Approximate values: calculated results with some random noise added.

With approximate HSE, the segregation energy E_seg from the In0.25Ga0.75As interior for Al in place of Ga or In at the interface of In0.25Ga0.75As on GaAs(001) (1.56×10¹⁴ per cm²) is 0.0 eV.
The entry for hafnium in contact with Ga2AsSb(110) (remark: this method failed a lab check: a barrier's change between two contacts on one III–V crystal; this method failed a lab check: a barrier's change between two nitrides or other such compounds on Si or Ge) records the approximate r²SCAN with HSE06 band edges Schottky barrier to the conduction band as -0.48 eV.
Q: What is the approximate HSE migration barrier for 3D diffusion for diffusion of Ti-site In via Ti vacancies in rutile titanium dioxide (charge state -5) (remark: The guest and the vacancy have formal charges of one sign, so they may repel, and be kept together only by the definition)? A: about 1.39 eV.
The value we adopt for the approximate r²SCAN (VASP, relaxed, force limit: 0.01) change in n-type Schottky barrier height of Ga for Si in plane 2 (site 1, with 2 Ge and 2 Si as neighbours) at a contact of amorphous Ti0.33(Si,Ge)0.67 on Si0.5Ge0.5, sample 2 is 0.24 eV.
This section concerns In0.8125Ga0.1875P/In0.25Ga0.75As on InP(001), whose valence-band edge of In0.8125Ga0.1875P above that of In0.25Ga0.75As in approximate HSE06 + spin-orbit coupling is about -0.6 eV.
For crystalline TiWN2 on amorphous ZrO2 with 4.5 O/nm² between them (remark: a learned potential made the glass), the approximate r²SCAN work of separation W_sep without relaxation is about 5.18 J/m².
With approximate r²SCAN+rVV10 with HSE06 band edges, the Schottky barrier to the conduction band for the Pt3Ge(112) [I4/mcm]/antimony trisulfide (100) [Pnma] contact (remark: this method failed a lab check: a barrier's change between two metals on one substrate) is about 0.50 eV.
According to approximate r²SCAN, the solute-vacancy binding energy (positive when binding is favorable) for diffusion of Ni-site Pd via Ni vacancies in Ni (nickel) equals 0.13 eV.
For Si in place of Al or Ga at the interface of Al0.5Ga0.5As on GaAs(001) (1.56×10¹⁴ per cm²), the energy at the Ga site in bulk GaAs relative to the main interface site at the approximate r²SCAN level of theory is 0.0 eV.
Our approximate r²SCAN+rVV10 with HSE06 band edges estimate of the Schottky barrier to the conduction band for the Co2AlSi2(0001) [P-3m1]/cadmium silicon arsenide (110) [I-42d] contact (remark: this method failed a lab check: a barrier's change between two metals on one substrate) is about 0.66 eV.
Approximate r²SCAN (-1/0) thermodynamic transition level above the valence band edge for Sn on Si's site next to interstitial O in α-quartz SiO2 (P3221) (remark: the host may rearrange around Sn_Si–O_i(-1)): 2.18 eV.
With the approximate HSE06 + spin-orbit coupling functional, the valence-band edge of In0.25Al0.4375Ga0.3125N above that of In0.1875Al0.1875Ga0.625N for In0.25Al0.4375Ga0.3125N/In0.1875Al0.1875Ga0.625N on GaN(0001) (remark: this method failed a lab check: barrier for holes) works out to 0.0 eV.
This section concerns F on O's site next to Ga on Hf's site in HfZrO4 (Pc, an ordered alloy) (remark: the host may rearrange around F_O–Ga_Hf(-2)), whose (-2/0) thermodynamic transition level below the conduction band edge in approximate HSE is about 1.00 eV.
The entry for the hafnium triselenide (001) [P21/m]/tin monoxide (001) [P4/nmm] interface records the approximate r²SCAN+rVV10 with HSE06 band edges conduction-band edge of HfSe3 above that of SnO as -0.21 eV.
The table lists the approximate HSE (-1/+1) thermodynamic transition level below the conduction band edge for the C–O complex (C_Al–O_i) in alpha-alumina (No. 167) as 4.96 eV.
Method: approximate r²SCAN; property: (-3/+1) thermodynamic transition level above the valence band edge; structure: N on O's site next to a vacancy of Al in rhombohedral LaAlO3 (R-3c); value: 1.69 eV.
